Surrogate-model predictions

[estimated HSE06] α-Al2O3 [R-3c], Be replacing an Al atom next to Sc in place of one Al atom (remark: shallow levels aren't counted): +2/+1 level relative to the VBM = 0.32 eV